Ga₂GeO₄Cl₂ in Pnma, orthorhombic was studied in ML-r²SCAN, where its hole mass equals 3.3 m_e.

Within ML-r²SCAN, PdIn on AlGaSb2(001) is found to have an interface energy of 0.49 J/m².

Within ML-HSE06 + spin-orbit coupling, the junction between AlₓGa₁₋ₓN (x = 0.1875) and InₓAl₁₋ₓN (x = 0.1875) grown on ZnO(0001) (remark: this method failed a lab check) is found to have an electron barrier from the first layer into the second of 0.19 eV.

Within ML-r²SCAN, K2Al(SeO4)F3 in P2 is found to have an electron effective mass of 0.78 electron masses.

Within ML-r²SCAN, Ac3La3Sn2Se6O8 in P3 (remark: without LO-TO splitting) is found to have a highest zone-center phonon of 554 cm⁻¹.

Within ML-r²SCAN, a (0 1 0)-oriented CoTi₃SrSiN₃ surface in Cmcm, orthorhombic is found to have a work function of 1.78 eV.

Within ML-r²SCAN, Cu₅Ni in Cmmm, orthorhombic is found to have a shear modulus of 62 GPa.

Within ML-r2SCAN+rVV10, SrK₂SeCl₆ in R3, rhombohedral is found to have an estimated band gap of 3.23 eV.

Within ML-HSE06, a (2 0 1̄)-oriented BiY₂TlO₇ surface in C2, monoclinic (from the bulk band edges) is found to have an ionization energy of 7.34 eV.

AlScGe₃O₉ in P1̄, triclinic was studied in ML-r2SCAN, quasi-harmonic to first order, where its mean linear thermal expansion at 300 K by r2SCAN equals 4.9 10⁻⁶/K.

an IrF₃ (101̄4)/Pr₂O₂Se (0001) stack was studied in ML-r2SCAN+rVV10 with HSE06 band edges (remark: 4f levels left out), where its valence offset (film less substrate) equals -0.20 eV.

bilayer Nb₂TiSe₄ was studied in ML-r2SCAN+rVV10 (remark: this method failed a lab check), where its work of separation equals 0.372 J/m².

a (0 1 1)-oriented SnGaAu surface in P1̄, triclinic was studied in ML-r²SCAN, where its adsorption energy of NH3 by r2SCAN equals -0.65 eV.

43.5ZnO-19In₂O₃-17Ga₂O₃-20.4SiO₂ glass (mol%) was studied in ML-r2SCAN+rVV10 (remark: a learned potential made the glass), where its formation energy equals -1.99 eV/atom.

Within ML-r²SCAN, Ga₅Ca₈Si₂Sb₃N₁₈ in P2₁, monoclinic is found to have an estimated band gap of 2.47 eV.

Within ML-HSE06, SnAl₂Ga₂O₈ in C2/m, monoclinic is found to have an estimated band gap of 4.58 eV.